rhombohedral Cl6 In2 La1 Na1 (R3) by ML-r2SCAN+rVV10 shifted to the HSE06 gap → birefringence at 589 nm 0.0158
trigonal Ca2 I11 V2 Y1 (P3m1) by ML-r2SCAN+U+rVV10 shifted to the HSE06 gap → birefringence at 589 nm 0.033
Cu2HgSnSeS3 (Cm) by ML-r2SCAN shifted to the HSE06 gap → birefringence at 589 nm 0.26
triclinic Ba4 F17 Nd3 (P1) by ML-r2SCAN shifted to the HSE06 gap → birefringence at 589 nm 0.0062
orthorhombic Ba1 Er2 O6 (C222) by ML-r2SCAN shifted to the HSE06 gap → birefringence at 589 nm 0.104
tetragonal Ca1 O2 Zn1 (P4/mmm) by ML-r2SCAN shifted to the HSE06 gap → birefringence at 589 nm 0.0195
trigonal O72 Ta15 V1 Zn32 (P3) by ML-r2SCAN shifted to the HSE06 gap → birefringence at 589 nm 0.031
monoclinic C₁₆H₂₂N₈O (C2) by ML-r2SCAN+rVV10 shifted to the HSE06 gap → birefringence at 589 nm 0.32